Within ML-DFT-r2SCAN, LiCo3Fe7GeO16 (space group R3m) is found to have a formation energy per atom of -1.65 eV/atom.

glassy Ge17As21Te25Se37 (at.%) was studied in ML-r2SCAN+rVV10 (remark: a learned potential made the glass), where its ρ equals 4.71 g/cm³.

A dilute Si solute in Ti (space group P63/mmc) was studied in ML-DFT-r2SCAN, where its impurity solution energy relative to its pure element equals -1.37 eV.

Cr(110) bonded to delafossite-type CuAlO2(01−12) was studied in ML-r2SCAN+rVV10 with HSE06 band edges, where its E_c − E_F at the interface equals 1.71 eV.

Ba2PbO3 (space group P21/c) was studied in ML-HSE06 with spin-orbit coupling, where its estimated energy band gap equals 3.31 eV.

Within ML-r2SCAN+rVV10, (SiH6N3)(GdF4) (space group R3m) (remark: without LO-TO splitting) is found to have a highest Γ-point phonon frequency of 3775 cm-1.

Within ML-r2SCAN+U, LiUO2(BO3) (space group P21/c) is found to have an estimated energy band gap of 2.58 eV.

Within ML-DFT-r2SCAN, Ag3AuGa(3 3 1) (space group P4332) is found to have an E_surf of 0.93 J/m2.

R-3m KDyS2(10-14) with a Cmcm DyCl3(001) overlayer was studied in ML-r2SCAN+rVV10 with HSE06 band edges (remark: 4f levels left out), where its valence band offset ΔE_v (positive if lower in KDyS2) equals -2.80 eV.

Zn26H22Sb6 (space group P-1) was studied in ML-r2SCAN+rVV10, where its average electron effective mass equals 0.38 m0.

Fe3O2F6 (space group C2/m) was studied in ML-r2SCAN+U, where its estimated energy band gap equals 0.85 eV.

Y3RuSb6 (space group Pmmn) was studied in ML-r2SCAN+rVV10, where its bulk modulus B_0 equals 77 GPa.

Ca6IrSn2 (space group P3) was studied in ML-DFT-r2SCAN, where its bare plasma frequency ω_pl equals 1.57 eV.

Within ML-DFT-r2SCAN, the amorphous ZrO2/crystalline Cr3Be interface (remark: a learned potential made the glass) is found to have an unrelaxed work of adhesion of 3.36 J/m2.

Fe6Ga2Zn (space group C2/m) was studied in ML-DFT-r2SCAN, where its bare plasma frequency ω_pl equals 5.32 eV.

P4132 Nb3Al2C(110) on Aea2 Si2CN4(100) was studied in ML-r2SCAN+rVV10 with HSE06 band edges (remark: this method failed a lab check), where its E_c − E_F at the interface equals 2.93 eV.

Within ML-r2SCAN+rVV10, bilayer VO(OH)2 (remark: this method failed a lab check) is found to have a reversible work of separation per unit interface area of 0.933 J/m2.

Ta4CN3(10-10) (space group P-6m2) was studied in ML-DFT-r2SCAN, where its E_surf equals 2.93 J/m2.

KLi6U2S8 (space group C2/m) was studied in ML-DFT-r2SCAN, where its bulk modulus B_0 equals 36.1 GPa.

Within ML-DFT-r2SCAN, Cs5IO6(1 1 0) (space group C2/m) (from the bulk band edges) is found to have an ionization energy of 2.68 eV.

Within ML-r2SCAN+rVV10 with HSE06 band edges, F-43m AlAs(111)A with a F-43m BP(111)B overlayer is found to have a valence band offset ΔE_v (positive if lower in AlAs) of 0.61 eV.

Within ML-r2SCAN+rVV10, the (131) surface of Pd2TiTe6 (space group C2/m) is found to have a work function Φ of 5.02 eV.

Zn5B2Si3O14 (space group I41/amd) was studied in ML-DFT-HSE06, where its estimated energy band gap equals 5.27 eV.

the amorphous HfO2/AlHf interface, with 7 interfacial O atoms per nm² was studied in ML-DFT-r2SCAN (remark: a learned potential made the glass), where its unrelaxed work of adhesion equals 3.07 J/m2.